Estimated by a model fitted to DFT

Crystal  System  Functional  Result
monoclinic HfO2  single C atom replacing O as a nearest neighbour of one Br atom in place of a host O atom  ML-estimated HSE06  pair binding energy at total charge +5 -0.1 eV
4H-SiC  one Sn atom in place of a host C atom with As on the Si sublattice as its nearest neighbour  estimated HSE06  charge-conserving binding energy for As_Si(+1) + Sn_C(0) → As_Si–Sn_C(+1) 0.19 eV